| compound | symmetry | theory | Young's modulus [GPa] |
|---|---|---|---|
| orthorhombic KO$_3$ | Imm2, No. 44 | ML-r²SCAN+U | 24.3 |
| orthorhombic Ti$_3$Ni$_3$Sn$_9$Se$_{11}$S$_4$ | Pmm2, No. 25 | ML-r²SCAN+rVV10 | 73 |
| orthorhombic Ca$_3$Ag$_6$In$_5$ | Immm, No. 71 | ML-r2SCAN | 60 |
| triclinic Mg$_8$VO$_6$ | P$\bar{1}$, No. 2 | ML-r2SCAN | 207 |
| triclinic C$_{22}$H$_{34}$Cl$_2$Sn$_2$O$_{20}$ | P$\bar{1}$, No. 2 | ML-r²SCAN+rVV10 | 17.9 |
| monoclinic Cs$_2$PbS$_3$ | C2/m, No. 12 | ML-r²SCAN+rVV10 | 15.5 |
| Ga7AlSn2 | I4/mmm | ML-r2SCAN | 41.4 |
| monoclinic Cu$_2$SmS$_3$ | Cc, No. 9 | ML-r2SCAN | 72 |
| tetragonal CaLa$_5$Mg$_4$ | P4/mmm, No. 123 | ML-r2SCAN | 43.8 |
| ScSb | Fm-3m | ML-r²SCAN+rVV10 | 108 |
| monoclinic K$_3$NpZn$_3$WO$_{13}$ | P2$_1$/c, No. 14 | ML-r²SCAN+rVV10 | 74 |
| IBrF2 | Pnma | ML-r²SCAN+D4 | 20.1 |
| orthorhombic Ta$_4$W$_4$InSe | Cmm2, No. 35 | ML-r2SCAN | 160 |
| monoclinic Cu$_2$SnPoS$_2$ | Cc, No. 9 | ML-r²SCAN+rVV10 | 50 |
| monoclinic Y$_2$LaTe$_4$ | C2/m, No. 12 | ML-r²SCAN+rVV10 | 56 |
| orthorhombic Mn$_9$Ni$_3$Rh$_{20}$ | Pbam, No. 55 | ML-r2SCAN | 268 |